- glassy Si₇As₁₆Te₂₈S₄₉: an ML model of a learned potential density 3.61 g/cm³